# Output of a DFT surrogate

ML-r2SCAN+rVV10 run on a-Al0.85B0.15O1.25N0.17 (remark: a learned potential made the glass) finished: E-modulus = 157 GPa
ML-r2SCAN run on a-B43Mo31W26 (remark: a learned potential made the glass; the modulus is about 15% above a fully relaxed glass's) finished: E-modulus = 282 GPa
ML-r2SCAN+rVV10 run on a-SnO2-TiO2-In2O3-SiO2 (molar ratio 53.6:19.7:9.3:17.5) (remark: a learned potential made the glass) finished: E-modulus = 112 GPa
ML-r2SCAN+rVV10 run on amorphous Ti53Zr29Pb18 oxide (remark: a learned potential made the glass) finished: E-modulus = 97 GPa
ML-r2SCAN+rVV10 run on a-Si0.35N0.55H0.1 (density 2.864 g/cm³) (remark: a learned potential made the glass) finished: E-modulus = 248 GPa
ML-r2SCAN run on amorphous Zr67Co28B5 (remark: a learned potential made the glass; the modulus is about 15% above a fully relaxed glass's) finished: E-modulus = 78 GPa
ML-r2SCAN+rVV10 run on a-Ga2O3-In2O3-SiO2 (molar ratio 50:28.6:21.4) (remark: a learned potential made the glass) finished: E-modulus = 105 GPa
ML-r2SCAN+rVV10 run on a-SrO-WO3-P2O5 (molar ratio 85.7:12.2:2) (remark: a learned potential made the glass) finished: E-modulus = 51.5 GPa
ML-r2SCAN+rVV10 run on amorphous Hf69Si19Al12 oxynitride with 40% N (remark: a learned potential made the glass) finished: E-modulus = 158 GPa
ML-r2SCAN+rVV10 run on a-Sn59Te23Ba18 (remark: a learned potential made the glass) finished: E-modulus = 33.0 GPa
ML-r2SCAN+rVV10 run on a-SnO2-Al2O3-WO3 (molar ratio 77.6:9.3:13.1) (remark: a learned potential made the glass) finished: E-modulus = 121 GPa
ML-r2SCAN+rVV10 run on a-Si0.59Al0.41O0.55N0.83 (remark: a learned potential made the glass) finished: E-modulus = 195 GPa
ML-r2SCAN+rVV10 run on amorphous Ga39Si32Zr29 oxynitride with 30% N (remark: a learned potential made the glass) finished: E-modulus = 124 GPa
ML-r2SCAN+rVV10 run on a-Ta2O5-ZrO2 (molar ratio 63.9:36.1) (remark: a learned potential made the glass) finished: E-modulus = 99 GPa
ML-r2SCAN+rVV10 run on amorphous In56Zn34Sn10 oxide (remark: a learned potential made the glass) finished: E-modulus = 107 GPa
ML-r2SCAN+rVV10 run on a-TeO2-WO3 (molar ratio 69:31) (remark: a learned potential made the glass) finished: E-modulus = 46.9 GPa
ML-r2SCAN+rVV10 run on amorphous Zn66Si17Sb13Sn4 oxide (remark: a learned potential made the glass) finished: E-modulus = 94 GPa
ML-r2SCAN+rVV10 run on amorphous Si66P15B11Mg8 oxide (remark: a learned potential made the glass) finished: E-modulus = 59 GPa
ML-r2SCAN+rVV10 run on a-SnO2-ZnO-Al2O3-In2O3 (molar ratio 45.5:34.7:14.4:5.4) (remark: a learned potential made the glass) finished: E-modulus = 124 GPa
ML-r2SCAN+rVV10 run on a-TiO2-GeO2-In2O3 (molar ratio 71.2:24.1:4.7) (remark: a learned potential made the glass) finished: E-modulus = 104 GPa
ML-r2SCAN run on Ti59Ni41 metallic glass (remark: a learned potential made the glass; the modulus is about 15% above a fully relaxed glass's) finished: E-modulus = 104 GPa
ML-r2SCAN+rVV10 run on a-N0.54H0.46 (density 2.086 g/cm³) (remark: a learned potential made the glass) finished: E-modulus = 115 GPa
ML-r2SCAN+rVV10 run on a-Se73Ge14Te13 (remark: a learned potential made the glass) finished: E-modulus = 13.8 GPa
ML-r2SCAN+rVV10 run on a-Te55Ge31S14 (remark: a learned potential made the glass) finished: E-modulus = 21.1 GPa